However they are worded, all statements below give machine-learned estimates of the named method's results, not calculations or measurements. Some random noise has been added.

The predicted relaxed interfacial work of separation for Ag(111) on Ta-ended TaB2(0001) (aluminium diboride structure) with F at a dose of 1.0e15 cm^-2 where the two meet (remark: not checked against measurements), using ML-estimated r2SCAN, is 0.32 J/m2.
Checked the ML-estimated HSE06 pairwise binding energy for the nearest-neighbour pair of the Si-on-S substitution and a single Mo atom replacing W in monolayer WS2 (remark: all defects neutral) and got 1.1 eV.
If ML-estimated r2SCAN is used for a film of CuPd(110) on Mo2N(001) (anti-anatase structure) with 8.3 atoms of C per square nanometre at the interface (remark: not checked against measurements), the resulting relaxed film-substrate work of separation is 0.94 J/m2.
Turning to an interstitial Ru atom at the junction of Na and Si(110) (remark: an idealized interface), the ML-estimated r2SCAN best-site segregation energy amounts to -2.03 eV.
The neutral binding energy (referenced to the two isolated neutral defects, positive if pairing is favoured) that ML-estimated HSE06 assigns to wurtzite AlN containing the V_N defect and As on the N sublattice as nearest neighbours is 0.80 eV.
Checked the ML-estimated r2SCAN+rVV10 work of adhesion (energy per area to part the interface into relaxed surfaces, leaving the impurity where the energy is lower) for the CoAl(110)/C54-type TiSi2(111) interface after the addition of Al at 6.7 atoms per nm² (remark: this method has passed no lab check, and failed one on pairs that react) and got 2.91 J/m².
Entry for the Mn-on-La substitution next to substitutional Ba on the La site in hexagonal La2O3 (remark: all defects neutral): ML-estimated HSE06 defect-pair binding energy = 1.3 eV.
The ML-estimated HSE06 data give the pair stabilization energy (energy saved by combining two neutral defects into a neutral complex) for the first-neighbour pair formed by the Br-on-Si substitution and the Zr_Si substitutional defect in SiGe, ordered as zinc blende (the real alloy is random) as 1.0 eV.
If ML-estimated r2SCAN is used for W at an interstitial site at the buried interface of amorphous Si0.7Ge0.3O2-covered Si(001) (remark: an idealized interface; a learned potential made the glass), the resulting segregation energy (minimum dopant energy over interface sites minus its energy within the semiconductor) is -1.7 eV.
Question: For a complex of one vacancy and one S and three Sn on adjoining lattice sites in Ge (Fd-3m), what is the full dissociation energy (cost of separating the cluster into a vacancy and individual dopants, all neutral) in ML-estimated HSE06? Answer: 3.7 eV.
Result for the F_i defect paired with an extra vanadium atom between lattice sites at nearest-neighbour distance in wurtzite GaN, ML-estimated HSE06 level, neutral-pair binding energy (positive when the pair is more stable than its separate neutral parts): 4.02 eV.
For reference, the ML-estimated r2SCAN work of separation (relaxed, with the impurity staying on whichever surface gives the lower energy) for the Pd(001)/tungsten carbide-type MoC(10-10) boundary decorated with 1.00 ML of C (remark: not checked against measurements) is about 2.85 J/m².
When the nearest-neighbour pair of Ga on the Si sublattice and substitutional Ru on the Si site in SiGe, ordered as zinc blende (the real alloy is random) is treated with ML-estimated HSE06, the association energy (energy released on pairing, with all species neutral) is 0.7 eV.
[ML-estimated r2SCAN] The relaxed film-substrate work of separation for the interface between TiN(001) and B-ended CuAl2-type Ta2B(001) containing B impurities at 9.7e14 cm⁻² (remark: not checked against measurements) is about 2.8 J/m².
Our ML-estimated r2SCAN estimate of the relaxed work of separation (impurity left on the energetically preferred surface) for a film of NiAl(110) on α-MoB-type WB(112) with C impurities at 2.6e14 cm⁻² at the interface (remark: not checked against measurements) is 2.9 J/m2.
For SiO2 (P3221) with P substituting for O sitting right next to Cr occupying one Si site (remark: all defects neutral), ML-estimated HSE06 gives the binding energy as 2.9 eV.
Method: ML-estimated HSE06; property: pair binding energy; structure: SrTiO3 (I4/mcm) containing the Hf interstitial and an interstitial W atom as nearest neighbours (remark: all defects neutral); value: about 0.9 eV.
ML-estimated HSE06 binding energy (cost of moving the two defects far apart, all species neutral) for the Cu_i defect next to Co substituting for Si in SiGe, ordered as zinc blende (the real alloy is random): 1.9 eV.
